Rough figures, taken from calculations and perturbed at random.

Note on the interface between TiNi<sub>3</sub> and 3C-SiC (110) (remark: this method failed its lab check): electron barrier with approximate r2SCAN with HSE06 band edges is about 0.9 eV.
Next is a (10-12) grain boundary in Ru with S for its roomy atom, where approximate LDA (Quantum ESPRESSO, on a learned potential's structure, mesh ang: 32) puts the segregation energy per defect at about -0.92 eV.
For a Σ27(115) grain boundary in Rh with O in hole 1 and Cl for its roomy atom, we find the approximate r2SCAN (Ansatz, relaxing) segregation energy per defect to be about -2.2 eV.
Question: For a nearest-neighbor Mg<sub>In</sub>–Mg<sub>In</sub> pair in c-In<sub>2</sub>O<sub>3</sub> (remark: the host may rearrange around Mg_In–Mg_In(+1); the host may rearrange around Mg_In(+1)), what is the binding energy (positive if they attract) (Fermi level at the host's own trapped hole's level) in approximate HSE06? Answer: 1.54 eV.
With the approximate r2SCAN with HSE06 band edges functional, the electron barrier for the interface between Pd<sub>3</sub>B and AlP (110) (remark: this method failed its lab check) works out to about 0.93 eV.
Density functional theory with approximate r2SCAN puts the segregation energy (from the interior of Si0.75Ge0.25) for C replacing Ge or Si at the interface between Si<sub>0.75</sub>Ge<sub>0.25</sub> and the Si(110) substrate (0.6×10¹⁴ cm⁻²) (remark: the alloy is an ordered stand-in) at about -0.07 eV.
Approximate r2SCAN+rVV10 with HSE06 band edges | GaGeTe on WSi2N4 (remark: this method failed a lab check: barrier for holes) | hole barrier from the lower sheet into the upper | about -0.52 eV
We consider Pnma PbBr<sub>2</sub> (100) on a P4<sub>2</sub>/mnm MgTa<sub>2</sub>O<sub>6</sub> (100) substrate, for which the approximate r2SCAN+rVV10 with HSE06 band edges conduction offset (film less substrate) is about 0.75 eV.
With approximate r2SCAN (Ansatz, relaxing), the segregation energy per defect for the Σ5(210) grain boundary of Ir doped interstitially with Si at site 1 is -1.7 eV.
The approximate r2SCAN (VASP, relaxed, force limit: 0.01) number for the shift of the electron barrier of the sulfur impurity occupying germanium site 7 in plane 3, surrounded by 2 Ge and 2 Si, at an amorphous Ti<sub>0.50</sub>(Si,Ge)0.50 contact on Si<sub>0.5</sub>Ge<sub>0.5</sub> (wide sample 1) is -0.45 eV.
For the transition level above valence band (+2/0) of Al on Ga's site next to C on O's site in beta-Ga2O3 (C2/m) (remark: Al_Ga–C_O(+2) has rearranged away from the named sites; the host may rearrange around Al_Ga–C_O(+2)), approximate r2SCAN yields about 1.42 eV.
What does approximate HSE06+SOC give for the hole barrier from the first layer into the second of the MgSe<sub>1−x</sub>Te<sub>x</sub> (x = 0.1875)/ZnTe interface, pseudomorphic on CdS<sub>0.0625</sub>Se<sub>0.9375</sub>(001)? about -1.29 eV.
We consider the PbZrO<sub>3</sub>/Ba<sub>x</sub>Ca<sub>1−x</sub>SnO<sub>3</sub> (x = 0.5) interface, pseudomorphic on YLuO<sub>3</sub>(001) (remark: this method failed a lab check: barrier for electrons), for which the approximate dielectric-dependent hybrid+SOC electron barrier from the first layer into the second is about -1.08 eV.
